Surrogate-model predictions.

* Ba3AgPd3 (C2/m): ML-r2SCAN meta-GGA rms Fermi velocity 4.12 ×10⁵ m/s
* orthorhombic Sr3MgPd3 (Cmcm): ML-r2SCAN meta-GGA rms Fermi velocity 5.00 ×10⁵ m/s
* tetragonal BaMg2AuZn (I4mm): ML-r2SCAN meta-GGA rms Fermi velocity 6.06 ×10⁵ m/s
* La2In9AgPt3 (P21/m): ML-r2SCAN meta-GGA rms Fermi velocity 5.96 ×10⁵ m/s
* tetragonal Y2NiSn4Pd3 (P-4m2): ML-r2SCAN meta-GGA rms Fermi velocity 6.28 ×10⁵ m/s
* SrIn4Sn (P6/mmm): ML-r2SCAN meta-GGA rms Fermi velocity 9.2 ×10⁵ m/s
* cubic neptunium monotelluride (Fm-3m): ML-r2SCAN+rVV10 rms Fermi velocity 4.83 ×10⁵ m/s
* hexagonal Zr9Re4P (P63/mmc): ML-r2SCAN+rVV10 rms Fermi velocity 1.86 ×10⁵ m/s
* tetragonal CaNiIrSb2 (P4/nmm): ML-r2SCAN meta-GGA rms Fermi velocity 5.08 ×10⁵ m/s
* Ti12InGa3Mo2 (P-62m): ML-r2SCAN meta-GGA rms Fermi velocity 1.71 ×10⁵ m/s
* orthorhombic InGaSb3Au3 (Pmm2): ML-r2SCAN meta-GGA rms Fermi velocity 7.13 ×10⁵ m/s
* Ba5Rh2Cu2 (Cmce): ML-r2SCAN meta-GGA rms Fermi velocity 2.45 ×10⁵ m/s
* trigonal Sc2SnGa2 (P-31m): ML-r2SCAN meta-GGA rms Fermi velocity 4.07 ×10⁵ m/s
* tetragonal AuMn2Te4 (P-42m): ML-r2SCAN+rVV10 rms Fermi velocity 4.71 ×10⁵ m/s
* orthorhombic Ta3SiFe (Cmcm): ML-r2SCAN meta-GGA rms Fermi velocity 2.54 ×10⁵ m/s
* monoclinic MgAuAl (C2/m): ML-r2SCAN meta-GGA rms Fermi velocity 9.9 ×10⁵ m/s
* Sc5Co2Sb (I4/mcm): ML-r2SCAN meta-GGA rms Fermi velocity 1.77 ×10⁵ m/s
* La4Y2Lu8Zn4P3 (P21/m): ML-r2SCAN meta-GGA rms Fermi velocity 2.02 ×10⁵ m/s
* La2RhGe3Ga4 (P-4m2): ML-r2SCAN meta-GGA rms Fermi velocity 4.84 ×10⁵ m/s
* tetragonal Ti2NbP2 (P4/mbm): ML-r2SCAN meta-GGA rms Fermi velocity 3.85 ×10⁵ m/s
* monoclinic Ba9Cd7As8 (P21/m): ML-r2SCAN+rVV10 rms Fermi velocity 2.89 ×10⁵ m/s
* Au8In3Sn (Cm): ML-r2SCAN meta-GGA rms Fermi velocity 8.3 ×10⁵ m/s
* LaIrZn (Cmcm): ML-r2SCAN meta-GGA rms Fermi velocity 4.46 ×10⁵ m/s
* orthorhombic Ti5Sn2Sb2 (Cmce): ML-r2SCAN meta-GGA rms Fermi velocity 1.84 ×10⁵ m/s